Properties predicted by machine learning.

BaSi2P2 (space group P42mc) was studied in ML-r2SCAN+rVV10, where its hole effective mass along [001] equals 0.40 m₀.